At the ML-r2SCAN+rVV10 with HSE06 band edges level, Pnma SrGd2O4(001) on P-4m2 AlInAs2(112) [zincblende (110)] (remark: 4f levels left out) shows a valence-band offset (SrGd2O4 minus AlInAs2) of -2.36 eV.
At the ML-r2SCAN+rVV10 with HSE06 band edges level, the YN(100) [Fm-3m]/Ba2ZnN2(001) [I4/mmm] interface shows a valence-band offset (YN minus Ba2ZnN2) of 0.00 eV.